Estimated by a model fitted to DFT

formula & space group & system & method & migration barrier [eV] \\
\hline
alumina (Al$_2$O$_3$) & No. 167 & Ag interstitial migration, corundum, q = 0 & ML-estimated HSE06 & 1.25 \\
cuprous oxide (Cu$_2$O) & No. 224 & Fe interstitial migration, cuprite, q = +3 & ML-predicted r2SCAN & 0.39 \\